Estimated by a model fitted to DFT

hexagonal Mg(0001)/tetragonal Ca<sub>4</sub>As<sub>2</sub>O(101) interface
functional: surrogate r²SCAN+rVV10
remark: this method failed a lab check: work of separation
ideal work of separation: 0.8 J m-2

Pbcn V2C(110) on P21/m ZrS3(001)
functional: surrogate r²SCAN+rVV10
remark: this method failed a lab check: work of separation
ideal work of separation: 4.3 J m-2

I41/amd YSi2(001) on Pnnm OsSb2(010)
functional: surrogate r²SCAN+rVV10
remark: this method failed a lab check: work of separation
ideal work of separation: 1.7 J m-2

β-PbF<sub>2</sub>(110)/cubic Cs<sub>2</sub>PbCl<sub>6</sub>(110) interface
functional: surrogate r²SCAN+rVV10
ideal work of separation: 0.2 J m-2

Pb(001) on Ca-terminated CaTiO<sub>3</sub>(010)
functional: surrogate r²SCAN+rVV10
remark: this method failed a lab check: a work of adhesion's change between two substrates
ideal work of separation: 0.4 J m-2

fluorite-type NiSi<sub>2</sub>(111)/cubic HfRu(100) interface
functional: surrogate r²SCAN+rVV10
ideal work of separation: 4.6 J m-2

trigonal Ag<sub>2</sub>F(10-10)/cubic AlAs(100) interface
functional: surrogate r²SCAN+rVV10
remark: this method failed a lab check: work of separation
ideal work of separation: 2.7 J m-2

fcc Cu(110)/orthorhombic BaMgF<sub>4</sub>(010) interface
functional: surrogate r²SCAN+rVV10
remark: this method failed a lab check: work of separation
ideal work of separation: 0.5 J m-2

cubic YMg(110)/M'-GdTaO<sub>4</sub>(001) interface
functional: surrogate r²SCAN+rVV10
remark: this method failed a lab check: work of separation
ideal work of separation: 1.6 J m-2

B2 ErMg(110)/rhombohedral RbTbSe<sub>2</sub>(10-14) interface
functional: surrogate r²SCAN+rVV10
remark: this method failed a lab check: work of separation
ideal work of separation: 1.1 J m-2

α-MoGe<sub>2</sub>(100)/γ′-Cu<sub>3</sub>Al(001) interface
functional: surrogate r²SCAN+rVV10
ideal work of separation: 2.8 J m-2

Ba(110) on C-ended Ti3AlC(111) (antiperovskite structure)
functional: surrogate r²SCAN+rVV10
remark: this method has passed no lab check, and failed one on pairs that react
ideal work of separation: 2.1 J m-2

hexagonal LiPd(0001)/cubic GeTe(111) interface
functional: surrogate r²SCAN+rVV10
remark: this method failed a lab check: work of separation
ideal work of separation: 1.4 J m-2

fcc Cu(100)/cubic HfW<sub>2</sub>(111) interface
functional: surrogate r²SCAN+rVV10
ideal work of separation: 4.2 J m-2

hexagonal Mn<sub>5</sub>Ge<sub>3</sub>(10-10)/antifluorite Ir<sub>2</sub>P(111) interface
functional: surrogate r²SCAN+rVV10
ideal work of separation: 3.2 J m-2

CoAl(110) on B-ended AlB2(0001) (aluminium diboride structure)
functional: surrogate r²SCAN+rVV10
remark: this method has passed no lab check, and failed one on pairs that react
ideal work of separation: 3.5 J m-2

trigonal Co<sub>2</sub>AlSi<sub>2</sub>(0001)/orthorhombic ScAlN<sub>2</sub>(010) [wurtzite (10-10)] interface
functional: surrogate r²SCAN+rVV10
remark: this method failed a lab check: work of separation
ideal work of separation: 2.3 J m-2

Al(111) on W-terminated W<sub>2</sub>B(001)
functional: surrogate r²SCAN+rVV10
remark: this method has passed no lab check, and failed one on pairs that react
ideal work of separation: 4.4 J m-2

TaN(10-10) (P-6m2)/orthorhombic ZrPtGe(001) interface
functional: surrogate r²SCAN+rVV10
ideal work of separation: 1.8 J m-2

cubic ScS(100)/rhombohedral GeTe(11-20) interface
functional: surrogate r²SCAN+rVV10
remark: this method failed a lab check: work of separation
ideal work of separation: 0.7 J m-2

TiN(001) on CaSnO<sub>3</sub>(001)
functional: surrogate r²SCAN+rVV10
remark: this method failed a lab check: a work of adhesion's change between two substrates
ideal work of separation: 2 J m-2

cubic La(111)/monoclinic Ni<sub>3</sub>Sn<sub>4</sub>(001) interface
functional: surrogate r²SCAN+rVV10
ideal work of separation: 2.4 J m-2

tetragonal MoO<sub>2</sub>(101)/cubic Rb<sub>2</sub>Se(111) interface
functional: surrogate r²SCAN+rVV10
remark: this method failed a lab check: work of separation
ideal work of separation: 0.5 J m-2

tetragonal TiAl(110)/B<sub>27</sub>-TiB(101) interface
functional: surrogate r²SCAN+rVV10
ideal work of separation: 3.9 J m-2

orthorhombic Pd<sub>3</sub>Te<sub>2</sub>(010)/cubic LaPt<sub>2</sub>(110) interface
functional: surrogate r²SCAN+rVV10
ideal work of separation: 2.4 J m-2

V(110) on Hf-terminated SrHfO<sub>3</sub>(010)
functional: surrogate r²SCAN+rVV10
remark: this method failed a lab check: a work of adhesion's change between two substrates
ideal work of separation: 2 J m-2

bcc Ta(111)/hexagonal Re(10-10) interface
functional: surrogate r²SCAN+rVV10
ideal work of separation: 5.2 J m-2

cubic Nb<sub>3</sub>Al<sub>2</sub>C(100)/β-Mn-type Mo<sub>3</sub>Al<sub>2</sub>C(100) interface
functional: surrogate r²SCAN+rVV10
ideal work of separation: 5.2 J m-2

Cmcm YSi(001) on Pm-3m ZrRh3(100)
functional: surrogate r²SCAN+rVV10
ideal work of separation: 4.1 J m-2

R-3 ZnSnF6(01-12) on Pbcn Rh2O3(100)
functional: surrogate r²SCAN+rVV10
ideal work of separation: 0.9 J m-2

tetragonal V<sub>5</sub>Si<sub>3</sub>(101)/hexagonal Nb<sub>5</sub>N<sub>6</sub>(0001) interface
functional: surrogate r²SCAN+rVV10
ideal work of separation: 3.2 J m-2

tetragonal CuGaS<sub>2</sub>(103)/tetragonal SnO<sub>2</sub>(100) interface
functional: surrogate r²SCAN+rVV10
ideal work of separation: 0.6 J m-2